Formula, Space group, Case, Functional, Remark, Result
GaSr2SiAs, "P21/m, #11", C substitutional on As (CAs), ML-DD-RSH-CAM, further charges may be stable, trap level Et − Ev (0/-1) 0.2 eV
Ga4NiLu, "P21/c, #14", -, ML-r²SCAN, -, free-carrier plasma frequency 4.2 eV
Mn2Na2Se3, "C2/c, #15", "H in an interstitial position (H(i)), at the defect's most favorable μ limit", ML-r²SCAN with HSE06 band edges, further charges may be stable, defect formation energy with EF halfway between the VBM and CBM 1.8 eV
Al-terminated titanium aluminum carbide 312 (0001)/antimony(0001) interface, -, -, ML-r²SCAN+rVV10, this method failed a lab check, ideal work of separation (W_sep) 0.8 J m-2
Pm-3m VRh3(100) deposited on I-42d cadmium silicon arsenide (110), -, -, ML-r²SCAN+rVV10 with HSE06 band edges, this method failed a lab check, electron Schottky barrier 0.6 eV
Mg3V2Fe9SiO22, Cc, (110) surface, ML-r²SCAN+U, -, surface energy 1.2 J m-2
Fe21W2C6, "Fm-3m, #225", -, ML-r²SCAN, -, bulk modulus K 214 GPa
Re2NbRh9, P4/mmm, "Nb and Re on each other's sites, charge: 0", ML-r²SCAN, -, defect formation energy E_form of a closely spaced antisite pair -0.2 eV